Machine-learning estimates, not calculations

[ML-predicted HSE06] 4H-SiC (#186), Al_{Si}-F_{i} associate: binding energy (positive if they attract) (Al_Si(-1) + F_i(+1) → Al_Si–F_i(0)) = 1.04 eV